formula & method & interface dipole [eV] \\
\hline
P3121 GeO2(10-10) covered by C2/m Al2O3(100) & ML-r2SCAN+rVV10 & -1.23 \\
P63/mmc MoTe2(0001) on Fm-3m SrS(100) & ML-r2SCAN+rVV10 & 0.28 \\
Cmcm Gd3NbO7(111) on P3221 SiO2(10-11), fit 2 & ML-r2SCAN+rVV10 & -2.62 \\
P63/mmc WS2(0001) on I-42d ZnSnP2(100) & ML-r2SCAN+rVV10 & 0.05 \\
P-31m CaSb2O6(11-20) covered by P-4m2 HgCdTe2(100) [zincblende (110)] & ML-r2SCAN+rVV10 & -0.70 \\
F-43m GaAs(110) covered by Fm-3m Ca(110), lattice match 2 & ML-r2SCAN+rVV10 & -1.55 \\
P63/mmc BN(0001) covered by P42/mnm IrO2(100) & ML-r2SCAN+rVV10 & 0.56 \\
I41/amd GdVO4(100) covered by Ccce AuSn4(001) & ML-r2SCAN+rVV10 & -0.26 \\